Au2GaSi2 in P6_3/mmc
functional: ML-DFT (r2SCAN)
free-carrier plasma frequency: 6.23 eV

amorphous Co73Ni16Nb11
functional: ML-DFT (r2SCAN)
remark: a learned potential made the glass
density: 8.94 g/cm3

Ba3In3N5(012) surface in P-1
functional: ML-DFT (r2SCAN)
valence band maximum below the vacuum level: 2.71 eV

Ta3Zn/a-SiO2 stack
functional: ML-DFT (r2SCAN)
remark: a learned potential made the glass; this method failed a lab check
Φ_m,eff: 4.03 eV

IrGa contact to N-terminated diamond(110)
functional: ML-r2SCAN with HSE06 band edges
remark: this method failed a lab check
electron barrier height: 2.51 eV

Pt in Fm-3m, dilute Ca solute
functional: ML-DFT (r2SCAN)
enthalpy of solution from the pure element: -2.30 eV

β-(AlxGa1−x)2O3 (x = 0.75)–β-AlInxGa1−xO3 (x = 0.5) heterointerface on a (001) β-Ga2O3 substrate
functional: an ML model of a dielectric-dependent hybrid+SOC
remark: this method failed a lab check
valence band discontinuity ΔE_v (positive if higher in the first layer): -0.35 eV

MoFe6Sb4 in P4/mmm
functional: ML-DFT (r2SCAN)
bulk modulus: 75 GPa

TlNaScCl5 in C2/c
functional: ML-r2SCAN+rVV10
estimated energy gap: 3.80 eV

non-crystalline Zr0.6Zn0.32La0.08
functional: ML-DFT (r2SCAN)
remark: a learned potential made the glass
ΔE_form: -0.06 eV per atom

LuMnTeO6(0001) surface in P-31c
functional: ML-r2SCAN+U+rVV10
surface energy γ: 1.23 J/m2

SrCa2Zn3 in P-1
functional: ML-DFT (r2SCAN)
estimated energy gap: 0.00 eV

TlInThCl6 in P-31c
functional: ML-r2SCAN+rVV10
effective mass of a hole (m*_h): 2.24 m0

SrZn2P2 in P-3m1, Sn on Sr's site, in the growth that favours it most
functional: ML-r2SCAN with HSE06 band edges
remark: further charges may be stable
E_form (E_F at midgap): 0.61 eV

NiSb/a-HfSiO4 stack
functional: ML-DFT (r2SCAN)
remark: a learned potential made the glass
unrelaxed work of separation: 0.08 J/m2

VOPt3 in Cm
functional: ML-DFT (r2SCAN)
estimated energy gap: 0.00 eV

Ge14H12N2O8 in P2_1
functional: ML-r2SCAN+rVV10
effective mass of a hole (m*_h): 1.97 m0

Ba2SiS4 in Ama2
functional: ML-r2SCAN+rVV10
effective mass of a hole (m*_h): 1.88 m0

amorphous Si67Tc18Ti15 oxide
functional: ML-DFT (r2SCAN)
remark: a learned potential made the glass
energy of formation per atom: -2.72 eV per atom

ScMnIn3SbTe3O in Cm, neutral vacant oxygen site, O-rich
functional: ML-r2SCAN+rVV10
E_form: 4.84 eV

LaLuO3–LaAlxSc1−xO3 (x = 0.5) heterointerface on a (001) BiScO3 substrate
functional: an ML model of a dielectric-dependent hybrid+SOC
remark: this method failed a lab check
conduction band discontinuity ΔE_c (positive if higher in the second layer): -0.81 eV

1L HfS2 on an Au(111) electrode
functional: ML-r2SCAN+rVV10 with HSE06 band edges
remark: this method failed a lab check
electron barrier height: 0.31 eV

GaSb(11-20) surface in P6_3mc, from the bulk band edges
functional: ML-r2SCAN+rVV10
valence band maximum below the vacuum level: 4.54 eV

CsNaPdTe2 in Cmc2_1
functional: ML-DFT-PBEsol
formation energy: -0.71 eV per atom

V3Si contact to Ga2AsSb(110)
functional: ML-r2SCAN with HSE06 band edges
remark: this method failed a lab check
electron barrier height: 0.08 eV

SiMgOxNy glass (Si:Mg = 86:14, O:N = 63:37)
functional: an ML model of a learned potential
density: 2.65 g/cm3

NdGeSe in Pnma
functional: ML-DFT (r2SCAN)
elastic shear modulus: 40.3 GPa

InAs in P6_3mc, indium interstitial
functional: ML-DD-RSH-CAM
remark: further charges may be stable
charge-state transition level (+/0) referenced to the VBM: 0.52 eV

NaCl(110)/BiOF(001) heterostructure
functional: ML-r2SCAN+rVV10 with HSE06 band edges
valence band discontinuity ΔE_v (positive if higher in the film): 0.09 eV

Cs2SnBr6 in Fm-3m
functional: ML-hybrid DFT (HSE06)
estimated energy gap: 2.42 eV

ZrMo2 contact to AlGaN2(0001)
functional: ML-r2SCAN with HSE06 band edges
remark: this method failed a lab check
electron barrier height: 1.13 eV

ordered Cd0.75Hg0.25Te(102) surface in I-42m, from the bulk band edges
functional: ML-r2SCAN+rVV10
valence band maximum below the vacuum level: 5.41 eV